Q: What does ML-r2SCAN with hybrid band edges give for amorphous Ta0.7Ca0.3O1.25N0.53 on Ga2AsSb (remark: a learned potential made the glass; this method failed a lab check)?
A: The electron barrier is 1.5 eV.

Task: estimate the ML-r2SCAN with hybrid band edges result for the a-Zr₀.₇Ge₀.₃O₂–InGaP₂ interface (remark: a learned potential made the glass; this method failed a lab check).
Answer: electron barrier 1.6 eV

Q: What does ML-r2SCAN with hybrid band edges give for the a-Y₀.₇Ba₀.₃O₁.₃₅–4H-SiC interface (remark: a learned potential made the glass; this method failed a lab check)?
A: The electron barrier is -0.2 eV.

Q: What does ML-r2SCAN with hybrid band edges give for the a-Lu₀.₆Sc₀.₄O₁.₅–GaN interface (remark: a learned potential made the glass; this method failed a lab check)?
A: The electron barrier is 1.5 eV.

Q: What does ML-r2SCAN with hybrid band edges, after melting in r2SCAN give for the a-Si₀.₉Al₀.₁O₁.₉₅–ML MoTe₂ interface (remark: this method failed a lab check)?
A: The electron barrier is 2.3 eV.

Task: estimate the ML-r2SCAN with hybrid band edges result for the a-Sc₀.₆Zr₀.₄O₁.₇–SiGe interface (remark: a learned potential made the glass; this method failed a lab check).
Answer: electron barrier 1.8 eV

Q: What does ML-r2SCAN with hybrid band edges give for the a-Tm₀.₇Y₀.₃O₁.₀₉N₀.₂₇–3C-SiC interface (remark: a learned potential made the glass; this method failed a lab check; 4f levels left out)?
A: The electron barrier is 2.1 eV.

Task: estimate the ML-r2SCAN with hybrid band edges result for the a-Sc₀.₆Zn₀.₄O₁.₃–GaN interface (remark: a learned potential made the glass; this method failed a lab check).
Answer: electron barrier 1.0 eV

Q: What does ML-r2SCAN with hybrid band edges give for amorphous Al0.6Si0.4O0.38N0.88 on 4H-SiC (remark: a learned potential made the glass; this method failed a lab check)?
A: The electron barrier is 1.0 eV.

Q: What does ML-r2SCAN with hybrid band edges give for the a-Ho₀.₇Ti₀.₃O₁.₄₁N₀.₁₆–GaN interface (remark: a learned potential made the glass; this method failed a lab check; 4f levels left out)?
A: The electron barrier is 1.2 eV.

Q: What does ML-r2SCAN with hybrid band edges give for amorphous Ta0.8La0.2O2.3 on monolayer WSe2 (remark: a learned potential made the glass; this method failed a lab check)?
A: The electron barrier is 0.7 eV.

Q: What does ML-r2SCAN with hybrid band edges give for amorphous Sb2O5 on InSb (remark: a learned potential made the glass; this method failed a lab check)?
A: The electron barrier is 0.6 eV.